According to ML-r²SCAN+rVV10 with HSE06 band edges, the hexagonal WB2(10-12)/cubic Rb3AuO(110) interface (remark: this method failed a lab check) has a Schottky barrier Φn of 0.6 eV. According to ML-r²SCAN+rVV10 with HSE06 band edges, the cubic FeCo(110)/tetragonal NiSi3P4(102) interface (remark: this method failed a lab check) has a Schottky barrier Φn of 0.4 eV.